The (010) surface of orthorhombic ScErRbCsTe4 in Cmce (from the bulk band edges) was studied in ML-r²SCAN+rVV10 (remark: 4f levels left out), where its ionization potential equals 2.32 eV.

The (110) surface of cubic Sr2SiH6 in Fm-3m (from the bulk band edges) was studied in ML-HSE06, where its ionization potential equals 4.22 eV.